Surrogate-model predictions

cubic CsF(100)/rhombohedral KNdS₂(101̄1) | ML-predicted r2SCAN+rVV10 | separation work 0.36 J m-2
hexagonal WC(101̄0)/MAX-phase Zr₂InN(0001) | ML-predicted r2SCAN+rVV10 | separation work 5.57 J m-2
body-centered tetragonal In(101)/cubic BaSe(100) | ML-predicted r2SCAN+rVV10 (remark: this method failed a lab check: work of separation) | separation work 0.54 J m-2
fcc Cu(100)/tetragonal K₂PtCl₄(001) | ML-predicted r2SCAN+rVV10 (remark: this method failed a lab check: work of separation) | separation work 0.21 J m-2
L10 NbIr(100)/rhombohedral Ca₂AsI(0001) | ML-predicted r2SCAN+rVV10 (remark: this method failed a lab check: work of separation) | separation work 0.74 J m-2
P6/mmm YSi2(10-11) on Pm-3m ErMg(100) | ML-predicted r2SCAN+rVV10 | separation work 2.49 J m-2
C2/m CoGe(110) on Pm-3m ZrRh3(100) | ML-predicted r2SCAN+rVV10 | separation work 3.99 J m-2
γ-Sr₂GeSe₄(100)/cubic InP(110) | ML-predicted r2SCAN+rVV10 | separation work 0.75 J m-2
I4/mmm TiGa3(112) on Fd-3m PrPt2(110) | ML-predicted r2SCAN+rVV10 | separation work 3.02 J m-2
P-3m1 TiSe2(0001) on Fm-3m Cu(110) | ML-predicted r2SCAN+rVV10 | separation work 1.36 J m-2
I-42d CuInS2(101) on P-3m1 CaMg2N2(10-11) | ML-predicted r2SCAN+rVV10 | separation work 0.87 J m-2
monoclinic NbAs₂(201̄)/rhombohedral TlBiS₂(0001) | ML-predicted r2SCAN+rVV10 (remark: this method failed a lab check: work of separation) | separation work 0.54 J m-2
rock-salt InTe(110)/cubic Nb₃Ge(110) | ML-predicted r2SCAN+rVV10 | separation work 2.57 J m-2
cubic GaP(110)/hexagonal LaSeF(101̄0) | ML-predicted r2SCAN+rVV10 | separation work 0.57 J m-2
V-terminated VB₂(0001)/Mg(0001) interface | ML-predicted r2SCAN+rVV10 (remark: this method has passed no lab check, and failed one on pairs that react) | ideal work of separation (W_sep) 2.87 J m-2
fcc Au(110)/monoclinic ZnWO₄(110) | ML-predicted r2SCAN+rVV10 (remark: this method failed a lab check: work of separation) | separation work 0.81 J m-2